Estimated by a model fitted to DFT

Within ML-r²SCAN+rVV10, Ta3B2 (110) [P4/mbm] on a LaSe (100) [Fm-3m] substrate is found to have a separation work of 2.46 J m⁻².

Y2C (0001) [R-3m] on a NbAu2 (10-11) [P6/mmm] substrate was studied in ML-r²SCAN+rVV10, where its separation work equals 3.29 J m⁻².

Within ML-r²SCAN+rVV10, V2AlC (0001) [P63/mmc] on a LuS (100) [Fm-3m] substrate is found to have a separation work of 2.46 J m⁻².

Tl (0001) deposited on Hf-terminated HfB2 (0001) was studied in ML-r²SCAN+rVV10 (remark: this method has passed no lab check, and failed one on pairs that react), where its ideal work of separation (W_sep) equals 2.36 J m⁻².

K(110) on Mo2C(101) (ζ-Fe2N structure) was studied in ML-r²SCAN+rVV10 (remark: this method has passed no lab check, and failed one on pairs that react), where its ideal work of separation (W_sep) equals 1.03 J m⁻².

RuAl (100) [Pm-3m] on an Ir4Si5 (001) [P21/m] substrate was studied in ML-r²SCAN+rVV10, where its separation work equals 6.26 J m⁻².

Mg (0001) deposited on B-terminated AlB2 (0001) was studied in ML-r²SCAN+rVV10 (remark: this method has passed no lab check, and failed one on pairs that react), where its ideal work of separation (W_sep) equals 2.87 J m⁻².

Within ML-r²SCAN+rVV10, LaPd3 (100) [Pm-3m] on a MoO2 (100) [P42/mnm] substrate is found to have a separation work of 2.02 J m⁻².

R-3m Ti8C5(0001) on P63/mmc Tm(0001) was studied in ML-r²SCAN+rVV10, where its separation work equals 3.69 J m⁻².

Within ML-r²SCAN+rVV10, MgAu (100) [Pm-3m] on a Te (10-10) [P3121] substrate (remark: this method failed a lab check: work of separation) is found to have a separation work of 1.71 J m⁻².

Cu3TaS4 (100) [P-43m] on a SrTiN2 (001) [P4/nmm] substrate was studied in ML-r²SCAN+rVV10, where its separation work equals 1.28 J m⁻².

Within ML-r²SCAN+rVV10, Mo (110) deposited on Ta2O5 (111) (remark: this method failed a lab check: a work of adhesion's change between two substrates) is found to have an ideal work of separation (W_sep) of 1.88 J m⁻².

Co2MnSi (110) [Fm-3m] on a Cu (100) [Fm-3m] substrate was studied in ML-r²SCAN+rVV10, where its separation work equals 3.41 J m⁻².

I4/m Zr5Te4(110) on P42/mnm IrO2(110) was studied in ML-r²SCAN+rVV10, where its separation work equals 2.56 J m⁻².

Within ML-r²SCAN+rVV10, P63/mmc Ru(0001) on Fm-3m La(100) is found to have a separation work of 3.62 J m⁻².

V2B3 (010) [Cmcm] on a V6Si5 (110) [Ibam] substrate was studied in ML-r²SCAN+rVV10, where its separation work equals 4.55 J m⁻².

YGa2 (11-20) [P6/mmm] on an Al (111) [Fm-3m] substrate was studied in ML-r²SCAN+rVV10, where its separation work equals 1.99 J m⁻².

Within ML-r²SCAN+rVV10, ZnS (111)A [F-43m] on a Pr2O3 (0001) [P-3m1] substrate is found to have a separation work of 1.25 J m⁻².

Within ML-r²SCAN+rVV10, SiTe2 (01-11) [P-3m1] on a ZnAs (100) [Pbca] substrate (remark: this method failed a lab check: work of separation) is found to have a separation work of 0.4 J m⁻².

Within ML-r²SCAN+rVV10, CaMg2As2 (0001) [P-3m1] on a MgI2 (0001) [P-3m1] substrate is found to have a separation work of 0.3 J m⁻².

Zn (0001) [P63/mmc] on a SrSe (100) [Fm-3m] substrate was studied in ML-r²SCAN+rVV10 (remark: this method failed a lab check: work of separation), where its separation work equals 0.66 J m⁻².

V3Sb (110) [Pm-3n] on a Ge (111) [Fd-3m] substrate was studied in ML-r²SCAN+rVV10 (remark: this method failed a lab check: work of separation), where its separation work equals 4.32 J m⁻².

P42/mnm ZnF2(110) on Pm-3m Na3OCl(110) was studied in ML-r²SCAN+rVV10, where its separation work equals 0.69 J m⁻².

Cu (111) [Fm-3m] on a V (111) [Im-3m] substrate was studied in ML-r²SCAN+rVV10, where its separation work equals 3.83 J m⁻².

Within ML-r²SCAN+rVV10, Ti5Si4 (001) [P41212] on a HgCdO2 (100) [C2/m] substrate (remark: this method failed a lab check: work of separation) is found to have a separation work of 3.77 J m⁻².

Within ML-r²SCAN+rVV10, LaNi2 (111) [Fd-3m] on a TmAu (100) [Pm-3m] substrate is found to have a separation work of 2.67 J m⁻².

Within ML-r²SCAN+rVV10, Sr4As2O (101) [I4/mmm] on a SiO2 (101) [I-42d] substrate is found to have a separation work of 2.64 J m⁻².

Within ML-r²SCAN+rVV10, LaMg (100) [Pm-3m] on an OsAl2 (101) [I4/mmm] substrate (remark: this method failed a lab check: work of separation) is found to have a separation work of 2.93 J m⁻².

ZnGa2Se4 (001) [I-4] on a NaErS2 (10-14) [R-3m] substrate was studied in ML-r²SCAN+rVV10, where its separation work equals 0.99 J m⁻².

Within ML-r²SCAN+rVV10, NbAs (001) [I41md] on a MgSb2O6 (001) [P42/mnm] substrate (remark: this method failed a lab check: work of separation) is found to have a separation work of 5.42 J m⁻².

Within ML-r²SCAN+rVV10, P-3m1 Hf2N2S(0001) on P21/c SrBiO3(011) is found to have a separation work of 1.24 J m⁻².

ZrH2 (101) [I4/mmm] on a HgIn (01-12) [R-3m] substrate was studied in ML-r²SCAN+rVV10, where its separation work equals 1.55 J m⁻².